Learned estimates of DFT results for known or invented materials (not simulated directly)

| Formula | Space group | Functional | CBM effective mass [m_0] |
|---|---|---|---|
| Au4PN3 | Cc | ML-DFT (r2SCAN) | 0.34 |